Machine-learning estimates, not calculations

The nearest-neighbour pair of P at a site normally held by O and Li occupying one Zn site in zincite (ZnO) was studied in ML-HSE06, where its energy lowering upon pairing, Li_Zn(0) + P_O(+3) + 2 h⁺ → Li_Zn–P_O(+5) equals 4.21 eV.
Sb on the Si sublattice and substitutional Pd on the Si site side by side in silicon was studied in ML-estimated HSE06 (remark: shallow levels aren't counted), where its location of ε(0/-1) above the valence band edge equals 1.01 eV.
Within ML-estimated HSE06, a complex of N at an As site and a Cr_i interstitial in cubic GaAs (remark: shallow levels aren't counted) is found to have a thermodynamic +2/+1 level above the valence band of 0.02 eV.
Within ML-HSE06, an interstitial Cr atom paired with Se on the O sublattice at nearest-neighbour distance in beta-Ga2O3 (space group C2/m) is found to have a defect-pair binding energy for Se_O(0) + Cr_i(+3) → Se_O–Cr_i(+3) of 0.05 eV.
Interstitial Cu directly beside Ni at a site normally held by Zr in monoclinic ZrO2 (space group P21/c) was studied in surrogate HSE06 (remark: shallow levels aren't counted), where its distance of the 0/-1 level below the conduction band equals 2.23 eV.
Within ML-estimated HSE06, I on N's site next to a vacancy of N in cubic BN is found to have a binding energy when E_F lies at the valence band's top of -1.57 eV.
Na in place of one Hf atom paired with substitutional Ti on the Hf sublattice in HfZrO4 (space group Pc) (an ordered alloy) was studied in estimated HSE06, where its complex binding energy for total charge -1 equals 0.53 eV.
Within surrogate HSE06, the F_O-P_Al pair in θ-Al2O3 (remark: shallow levels aren't counted) is found to have a thermodynamic -1/-3 level above the valence band of 6.16 eV.
Vacancy-mediated Y diffusion in SiC (space group F-43m) (3C, on C's site, paired with a vacancy of C, charge +3) was studied in estimated HSE06, where its migration barrier equals 5.68 eV.
Within estimated HSE06, the 1NN complex of Ge substituting for La with the N-on-O substitution in hexagonal La2O3 (space group P-3m1) (remark: shallow levels aren't counted) is found to have an energy of the +6/+5 transition above the valence band top of 1.07 eV.
Within ML-HSE06, the B_Hf-O_Hf complex in HfO2 (space group Pca21) is found to have a complex binding energy for total charge -5 of 0.53 eV.
Within estimated HSE06, substitutional Re on the Zn site adjacent to the S_Se substitutional defect in zinc-blende ZnSe is found to have a complex binding energy, Re_Zn(+2) + S_Se(0) → Re_Zn–S_Se(+2) of 0.12 eV.